All values below are estimates from a machine-learned model of what the named method would give, not calculations or measurements. Some random noise has been added.

Density functional theory with surrogate HSE06 puts the binding energy (neutral pair relative to its separate neutral parts, positive if bound) for a single Se atom replacing Si and an extra Ti atom between lattice sites on neighbouring sites in Si (Fd-3m) at 0.8 eV.
The value we adopt for the surrogate r2SCAN best-site segregation energy of a substitutional S atom at the interface of Rh3Se8 on Si(001) (remark: an idealized interface) is -3.3 eV.
Applied to interstitial Fe immediately neighbouring the Mn_i defect in AlN (P63mc), surrogate HSE06 gives the neutral-pair binding energy (positive when the pair is more stable than its separate neutral parts) as 1.23 eV.
Evaluating the solute segregation energy (energy with the dopant at its preferred interface site less that with it in the semiconductor) for one Li atom in an interstitial position in the interfacial region of Rh2Sn (relaxed from COD 1522864)/Si(111) (remark: an idealized interface) with surrogate r2SCAN gives -1.1 eV.
With surrogate r2SCAN, the best-site segregation energy (interface minus semiconductor interior) for the Be_Ge substitutional defect in the interfacial region of Gd3Si5 (AlB2 type with ordered vacancies)/Ge(111) (remark: an idealized interface) is -0.6 eV.
This section concerns the nearest-neighbour pair of an interstitial Ta atom and the W interstitial in Sc2O3, whose binding energy (separated minus paired, all defects neutral) in surrogate HSE06 is 0.62 eV.
